Estimated by a model fitted to DFT

Crystal  Functional  Remark  Work of separation [J/m²]
hexagonal AuSn(10-11) on cubic FeSi(100)  ML-predicted r²SCAN+rVV10  this method failed a lab check: work of separation  2.46
Fm-3m PtIn2(111) on P-421m BaTe3(100)  ML-predicted r²SCAN+rVV10  this method failed a lab check: work of separation  1.2